# Machine-learning estimates for possibly hypothetical materials

At the ML model of a dielectric-dependent hybrid + SOC level, the junction between β-Ga2O3 and β-Al0.25Ga1.75O3 on a (−201) β-Al0.5In0.25Ga1.25O3 substrate (remark: this method failed a lab check) shows an electron barrier from the first layer into the second of 0.2 eV.